Output of a DFT surrogate

With ML-r2SCAN, we obtain for SrNd4MgMnBeO10 in P-1 a r2SCAN electronic dielectric constant of 4.43. With ML-r2SCAN, we obtain for Ba3VO4(AsO4) in R3 an ε∞ of 3.28. With ML-r2SCAN, we obtain for SrCaTiO4 in P4/nmm an ε∞ of 4.42. Calculations on BaBiO2I in Cmcm with ML-HSE06 yield an ε∞ of 4.24. Calculations on Ba2SrPbSe4 in P2/m with ML-HSE06 yield an ε∞ of 5.89. Calculations on RbHg(OCN)3 in Pnma with ML-HSE06 yield an ε∞ of 2.53. With ML-HSE06, we obtain for Zn6GeO8 in Imm2 an ε∞ of 3.56. Calculations on Be2BPN4 in I-42m with ML-r2SCAN yield a r2SCAN electronic dielectric constant of 4.49. Calculations on VN2O7 in P3m1 with ML-HSE06 yield an ε∞ of 2.95. Calculations on Cs4OCl2 in Cmmm with ML-r2SCAN yield a r2SCAN electronic dielectric constant of 2.74. Calculations on Rb2Bi4O11 in C2/m with ML-HSE06 yield an ε∞ of 3.90. Calculations on Cd2SnSiP4 in Cmc21 with ML-r2SCAN yield an ε∞ of 10.1. Calculations on NiSiB2O6 in C2/c with ML-r²SCAN+U and PBEsol+U yield an ε∞ of 3.76. Calculations on C5H6BrClN4 in C2/c with ML-r2SCAN yield a r2SCAN electronic dielectric constant of 2.99. With ML-r2SCAN, we obtain for Be2AlO2N in P63mc an ε∞ of 3.47. With ML-r2SCAN, we obtain for Ag2CdSe2 in P21/c a r2SCAN electronic dielectric constant of 10.4. With ML-HSE06, we obtain for YAlSiO5 in R3 an ε∞ of 3.16. Calculations on NaSiS(SH)3 in R-3 with ML-r2SCAN yield an ε∞ of 3.37. With ML-HSE06, we obtain for Zn4Ga4Cu4Te9Se3 in Cm an ε∞ of 8.6. Calculations on monazite LaPO4 with ML-HSE06 yield an ε∞ of 3.19. Calculations on Ba2Hf3O8 in C2/m with ML-r2SCAN yield an ε∞ of 3.62. With ML-r2SCAN, we obtain for ordered Sn0.3Ge0.7O2 in Cmmm an ε∞ of 4.06. With ML-PBEsol+U, we obtain for Sr2SbNiO6 in I4/m an ε∞ of 8.4. With ML-PBEsol+U, we obtain for RbNaCuF6 in Ima2 an ε∞ of 3.35. Calculations on Tl2CaF4 in I4/mmm with ML-HSE06 yield an ε∞ of 2.95. Calculations on Cr4Bi3RuF24 in I-4 with ML-r²SCAN+U and HSE06 yield an ε∞ of 2.80. Calculations on La3AlO6 in Cmc21 with ML-HSE06 yield an ε∞ of 3.64. With ML-HSE06, we obtain for YBiSe3 in P-3m1 an ε∞ of 9.0. With ML-r²SCAN and r²SCAN+rVV10, we obtain for CdInPS in P3m1 an ε∞ of 7.38. Calculations on monoclinic Ba2TiO4 with ML-r2SCAN yield an ε∞ of 3.65. With ML-r2SCAN, we obtain for C3H3CuN2 in P1 an ε∞ of 3.35. With ML-r²SCAN and r²SCAN+rVV10, we obtain for Cs6Rb9Sb2P3 in F-43m an ε∞ of 5.69.